These calculated values have been blurred a little, so none is exact

crystal  system  method  remark  result
wurtzite AlN  nearest-neighbour pair of S at a site normally held by N and the Ca-on-Al substitution  approximate HSE06  at or just beyond a band edge in HSE06  depth of the 0/-1 level below the CBM 0.48 eV
anatase (TiO2)  complex of a N_O substitution and substitutional N on the O sublattice  approximate HSE06  N_O–N_O(+8) has rearranged away from the named sites; N_O–N_O(+8) may not be converged; N_O–N_O(+6) may not be converged; a level of N_O–N_O may be missing  +8/+6 thermodynamic level below the CBM 2.8 eV
θ-Al2O3  vacant Al site immediately neighbouring a single H interstitial  approximate HSE06  -  transition level below conduction band (0/-1) 5.78 eV